Estimates from a network trained on simulations for possibly hypothetical materials (not first-principles results):

According to ML-r2SCAN+rVV10, a (112̄0) slab of Be₂TeSe (space group #160) has a VBM depth below vacuum of 5.66 eV. At the ML-r2SCAN with HSE06 band edges level, ScPd₂Ga in contact with GaN(101̄0) (remark: this method failed a lab check) shows an electron Schottky barrier of 0.78 eV. At the ML-HSE06+D3 level, ZrBi₃Rb₃S₈ (space group #166) shows an estimated band-gap energy of 2.40 eV. At the ML-HSE06 level, a Sc-on-Ga antisite in Ga₂InScO₆ (space group #146) (remark: further charges may be stable) shows a (+/0) CTL above the VBM of 0.47 eV. At the ML-HSE06 level, PtGdGe (space group #139) shows an estimated band-gap energy of 0.00 eV. According to ML-HSE06 + spin-orbit coupling, HgS/In0.4375Al0.5625As0.4375Sb0.5625 on Al0.9375Ga0.0625As0.4375Sb0.5625(001) (remark: this method failed a lab check) has a barrier height for holes going from HgS to In₀.₄₃₇₅Al₀.₅₆₂₅As₀.₄₃₇₅Sb₀.₅₆₂₅ of -0.86 eV. At the ML-HSE06 level, HfTi2Si (space group Cmcm) shows an estimated band-gap energy of 0.00 eV. According to ML-r2SCAN, amorphous SiO2/HfO2 with an oxide layer of 75% Yb and 25% Rb (remark: a learned potential made the glass; this method failed a lab check; the HfO2 is largely crystalline) has a threshold-voltage change (ΔVTH) of -0.760 V.